Learned estimates of DFT results for known or invented materials

When amorphous Si39Nb18S28P15 is calculated with ML-r2SCAN+rVV10 (remark: a learned potential made the glass), the gravimetric density is 3.41 g/cc.
When the ZnAl2O4(110)/LiCl(100) interface is calculated with ML-r2SCAN+rVV10 with HSE06 band edges, the valence band lineup (film measured from the substrate) is -0.03 eV.